kieserite-type MnSeO4·H2O | ML-r2SCAN+U (remark: without LO-TO splitting) | top zone-centre optical mode: 3426 cm-1
Hf6Ta2Al3N10 (R-3m) | ML-DFT-r2SCAN | modulus of elasticity in shear: 164 GPa
BaDy6Mn3Ni2O15 (P21/c) | ML-r2SCAN+U | heat of formation: -3.07 eV/atom
K2Au2SnS4 (P-1), Sb on Sn's site, in the growth that favours it most | ML-r2SCAN+rVV10 with HSE06 band edges (remark: further charges may be stable) | defect formation enthalpy with the Fermi energy at midgap: 0.64 eV
Mg (P63/mmc), dilute Si solute | ML-r2SCAN+rVV10 | heat of solution ΔH_sol from the pure element: 0.10 eV
Ca3AlP3 (Pnma) | ML-DFT-r2SCAN | electron effective mass: 0.41 m_e
Mg3PN (P21/m) | ML-DFT-HSE06 | high-frequency relative permittivity: 6.53
Nb6TcBi (Pm-3) | ML-DFT-r2SCAN | heat of formation: -0.05 eV/atom
boron nitride (BN) (P63/mmc), molybdenum substitutional on boron | ML-PBE0 (remark: further charges may be stable) | (+1/0) charge transition level above the VBM: 2.96 eV
SrB2C (Pbam), (111) surface | ML-DFT-r2SCAN | E_vac − EF: 2.53 eV
YPdSb (F-43m), germanium substitutional on antimony | ML-r2SCAN with HSE06 band edges (remark: further charges may be stable) | (0/-1) charge transition level above the VBM: 0.00 eV
MnZnCr2Fe4 (F-43m) | ML-DFT-r2SCAN | Drude plasma frequency: 3.21 eV
junction between K0.5Na0.5TaO3 and K0.5Na0.5Ta0.75Nb0.25O3, coherently strained to (001)-oriented BiScO3 | an ML model of a dielectric-dependent hybrid with spin–orbit coupling (remark: this method failed a lab check) | conduction band offset Ec(second layer) − Ec(first layer): -0.26 eV
Fm-3m SrCl2(110)/Pnma CuSbS2(001) heterostructure | ML-r2SCAN+rVV10 with HSE06 band edges | valence band offset Ev(film) − Ev(substrate): -2.15 eV
Bi(0001)–β-YF3-structured YF3(010) interface | ML-r2SCAN+rVV10 with HSE06 band edges | electron injection barrier: 3.72 eV
La8GeCSe4S2 (C2/m) | ML-HSE06+D3 | heat of formation: -1.91 eV/atom
amorphous Pt oxynitride with 11% N | ML-DFT-HSE06 (remark: a learned potential made the glass) | estimated bandgap with tail states: 3.09 eV
F-43m BP(110) on P-3m1 Rb2PtC2(10-10) | ML-r2SCAN+rVV10 with HSE06 band edges | valence band offset Ev(film) − Ev(substrate): -1.19 eV
F-43m InSb(110)/Cmce P(010) heterostructure | ML-r2SCAN+rVV10 with HSE06 band edges | valence band offset Ev(film) − Ev(substrate): -0.09 eV
Sb4Te3Se3 bilayer | ML-r2SCAN+rVV10 (remark: this method failed a lab check) | interfacial work of separation: 0.310 J/m²
amorphous Ge19Al19Se62 | ML-r2SCAN+rVV10 (remark: a learned potential made the glass) | mass density (ρ): 4.11 g/cm^3
P-6m2 NbN(10-10) on Pnma LaYO3(001) | ML-r2SCAN+rVV10 (remark: this method failed a lab check) | separation work: 1.74 J/m²
Zn0.83Sn0.17O1.17 glass | ML-r2SCAN+rVV10 (remark: a learned potential made the glass) | Young's modulus: 101 GPa
Ru(0001)–orthorhombic perovskite-structured NaTaO3(010) interface | ML-r2SCAN+rVV10 with HSE06 band edges | electron injection barrier: 0.47 eV